Machine-learning estimates, not calculations

surrogate r2SCAN+rVV10 predicts that P-3m1 SrMg2As2(10-11) on P42/nmc HfO2(001) has a work of separation of 0.8 J/m².
surrogate r2SCAN+rVV10 predicts that tetragonal KGa₃(112) with a cubic dititanium carbide (100) overlayer (remark: this method failed a lab check: work of separation) has a work of separation of 2.1 J/m².
surrogate r2SCAN+rVV10 gives Fm-3m Ni(111) on Fd-3m Ag2MoO4(111) (remark: this method failed a lab check: work of separation) a work of separation of 1.26 J/m².
surrogate r2SCAN+rVV10 gives cubic TiW(100) [bcc (100)] with a cubic tantalum nitride (100) overlayer a work of separation of 5.64 J/m².
surrogate r2SCAN+rVV10 predicts that cubic manganese sulfide (100) with a cubic HfRu(100) overlayer (remark: this method failed a lab check: work of separation) has a work of separation of 2.61 J/m².
surrogate r2SCAN+rVV10 gives 1T-PtTe₂(0001) with a face-centered cubic aluminum(111) overlayer a work of separation of 0.75 J/m².
surrogate r2SCAN+rVV10 gives P63/mcm Hf5Al3N(0001) on P63/mmc Hf2S(10-10) a work of separation of 2.89 J/m².
surrogate r2SCAN+rVV10 predicts that orthorhombic cesium lead bromide (010) with a cubic SrPd₂(110) overlayer (remark: this method failed a lab check: work of separation) has a work of separation of 1.15 J/m².